Values estimated by a neural network for materials that may not exist.

## Rh3Si4 (Pnma), Rh and Si on each other's sites, charge: 0
ML-r2SCAN meta-GGA results
total energy change on exchanging the positions of two nearby atoms: 2.30 eV

## amorphous hafnium-germanium-tellurium (15 at.% Hf, 35 at.% Ge and 50 at.% Te)
ML-r2SCAN+rVV10 results
remark: a learned potential made the glass
ρ: 6.30 g/cm^3